In addition, the ML-estimated bulk modulus of NdGdScFeO6 is 180 GPa.